Surrogate-model predictions

estimated HSE06 gives the Ti_W-F_i complex in bulk 2H-WS2 (remark: shallow levels aren't counted) a position of the -1/-2 level above the VBM of 0.74 eV.